Formula; Theory; Remark; n-type Schottky barrier height [eV]
single-layer GaSe contacted by Ni (111); ML-r2SCAN+rVV10 with HSE06 band edges; this method failed a lab check; 0.86